A fitted model's guesses for known or invented materials:

* ScAl3 (110)/SrCaGe (001) stack: ML-r2SCAN+rVV10 with HSE06 band edges (remark: this method failed a lab check) barrier height ΦBn 0.48 eV
* P21/c MoO2(10-1) on F-43m ScAuSn(110): ML-r2SCAN+rVV10 with HSE06 band edges (remark: this method failed a lab check) barrier height ΦBn 0.31 eV
* HfN (100)/LuPO4 (110) stack: ML-r2SCAN+rVV10 with HSE06 band edges (remark: this method failed a lab check) barrier height ΦBn 2.12 eV
* Ti (0001)/ZnPdF6 (0001) stack: ML-r2SCAN+rVV10 with HSE06 band edges (remark: this method failed a lab check) barrier height ΦBn 0.60 eV